Estimates, from a fitted model

For each compound: ML-estimated enthalpy of formation [eV per atom]; ML-estimated linear thermal expansion coefficient [10⁻⁶/K]; ML-estimated fusion temperature [K]
Al2Sr3Br2O5 -3.2, 14.3, 1662
KIO2Cl2 -1.0, 44.2, 525
HfAl2.5Zn0.5 (Pm-3m) -0.44, 12.7, 1671
Sm2O -2.1, 13.6, 1956
IRuS -0.40, 16.3, 1082
LiHCl2 -1.4, 42.1, 369
Be2Mn2TiO11 -2.0, 12.6, 958
lanthanum monoxide (Fm-3m) -3.1, 11.1, 2685
WNb9O25 -2.8, 3.2, 1727
Ge3B22 0.06, 5.4, 1767
GdPd2 -0.9, 12.4, 1701
Bi3Br5O14 -0.39, 27.5, 640
V2Er 0.01, 8.1, 1522
NiPd3 -0.04, 13.4, 1603
VZn2HO5 -1.9, 9.3, 1119
Ir2AlBr9 -0.74, 25.1, 604
BaFeCu2Se4 -0.8, 14.8, 1170
FeLa 0.02, 11.2, 1125
Pd5Lu -0.51, 10.6, 1937
Ca2BaF6 -4.2, 20.1, 1490
potassium hexafluorostannate -3.0, 28.7, 979
FeSCl -0.8, 18.9, 914
NaSbPI9 -0.37, 32.5, 481
Al0.652Au1.3Pd1.8432Pt0.2048 -0.45, 12.8, 1376